# ML estimates (not first-principles results)

ML-r2SCAN+rVV10 gives a film of Sb(0001) on CuAl2-type Ta$_2$B(101) (remark: this method failed a lab check) a work of interfacial separation per unit area of 2.3 J/m^2.

ML-r2SCAN+rVV10 predicts that a film of Mo(110) on Ga-terminated 211 MAX-type Ti$_2$GaC(0001) (remark: this method failed a lab check) has a work of interfacial separation per unit area of 4.3 J/m^2.

ML-r2SCAN+rVV10 gives a film of TiN(001) on ZrO$_2$($\bar{1}$11) (baddeleyite type) (remark: this method failed a lab check) a work of interfacial separation per unit area of 1.2 J/m^2.

ML-r2SCAN+rVV10 predicts that a film of W(110) on orthorhombic perovskite-type CaSnO$_3$(001) (remark: this method failed a lab check) has a work of interfacial separation per unit area of 3.3 J/m^2.

ML-r2SCAN+rVV10 predicts that a film of Ir(111) on monoclinic tungsten trioxide-type WO$_3$(010) (remark: this method failed a lab check) has a work of interfacial separation per unit area of 0.7 J/m^2.

ML-r2SCAN+rVV10 gives a film of Ba(110) on Sr-terminated orthorhombic perovskite-type SrHfO$_3$(101) (remark: this method failed a lab check) a work of interfacial separation per unit area of 0.9 J/m^2.

ML-r2SCAN+rVV10 predicts that NiAl(110) on ZrSi2(001) (C49 structure) (remark: this method failed a lab check) has a work of interfacial separation per unit area of 2.7 J/m^2.

ML-r2SCAN+rVV10 gives TiN(001) on HfSiO4(100) (zircon structure) (remark: this method failed a lab check) a work of interfacial separation per unit area of 0.8 J/m^2.

ML-r2SCAN+rVV10 predicts that a film of Cu(001) on wurtzite-type BeO(10$\bar{1}$0) (remark: this method failed a lab check) has a work of interfacial separation per unit area of 0.7 J/m^2.

ML-r2SCAN+rVV10 gives a film of Pd(111) on Sr-terminated orthorhombic perovskite-type SrSnO$_3$(010) (remark: this method failed a lab check) a work of interfacial separation per unit area of 1.1 J/m^2.

ML-r2SCAN+rVV10 predicts that a film of Pd(111) on CrB-type YSi(111) (remark: this method failed a lab check) has a work of interfacial separation per unit area of 3.9 J/m^2.

ML-r2SCAN+rVV10 predicts that a film of Nb(110) on rock salt-type VC(001) (remark: this method failed a lab check) has a work of interfacial separation per unit area of 4.0 J/m^2.

ML-r2SCAN+rVV10 predicts that a film of Hf(0001) on Sr-terminated orthorhombic perovskite-type SrZrO$_3$(101) (remark: this method failed a lab check) has a work of interfacial separation per unit area of 1.5 J/m^2.

ML-r2SCAN+rVV10 predicts that a film of CuZn(110) on wurtzite-type GaN(11$\bar{2}$0) (remark: this method failed a lab check) has a work of interfacial separation per unit area of 1.6 J/m^2.

ML-r2SCAN+rVV10 predicts that a film of Sn(100) on C40-type TaSi$_2$(10$\bar{1}$1) (remark: this method failed a lab check) has a work of interfacial separation per unit area of 1.8 J/m^2.

ML-r2SCAN+rVV10 predicts that a film of Mo(110) on delafossite-type PdCoO$_2$(01$\bar{1}$2) (remark: this method failed a lab check) has a work of interfacial separation per unit area of 3.5 J/m^2.

ML-r2SCAN+rVV10 gives a film of Ni(111) on molybdenum disilicide-type WSi$_2$(110) (remark: this method failed a lab check) a work of interfacial separation per unit area of 4.6 J/m^2.

ML-r2SCAN+rVV10 gives a film of CuAu(101) on O-terminated delafossite-type PtCoO$_2$(01$\bar{1}$1) (remark: this method failed a lab check) a work of interfacial separation per unit area of 1.9 J/m^2.

ML-r2SCAN+rVV10 predicts that TiN(001) on Mo-ended Mo2B(001) (CuAl2 structure) (remark: this method failed a lab check) has a work of interfacial separation per unit area of 3.1 J/m^2.

ML-r2SCAN+rVV10 gives a film of Ga(010) on ilmenite-type MgTiO$_3$(0001) (remark: this method failed a lab check) a work of interfacial separation per unit area of 0.6 J/m^2.

ML-r2SCAN+rVV10 predicts that a film of Re(0001) on niobium monoxide-type NbO(110) (remark: this method failed a lab check) has a work of interfacial separation per unit area of 3.7 J/m^2.

ML-r2SCAN+rVV10 gives a film of Ta(110) on scheelite-type HfGeO$_4$(001) (remark: this method failed a lab check) a work of interfacial separation per unit area of 2.9 J/m^2.

ML-r2SCAN+rVV10 gives a film of Sr(001) on Sr-terminated orthorhombic perovskite-type SrHfO$_3$(101) (remark: this method failed a lab check) a work of interfacial separation per unit area of 0.9 J/m^2.

ML-r2SCAN+rVV10 predicts that a film of Cr(110) on paratellurite-type TeO$_2$(100) (remark: this method failed a lab check) has a work of interfacial separation per unit area of 3.4 J/m^2.